Machine-learning estimates, not calculations

Calculations on Cmce CoGe2(110) on Pm-3m BaNbO3(100) with ML-predicted r²SCAN+rVV10 yield a work of separation of 2.11 J/m².
With ML-predicted r²SCAN+rVV10, we obtain for P3121 Se(10-10) on R-3m BaTiF6(01-12) a work of separation of 0.2 J/m².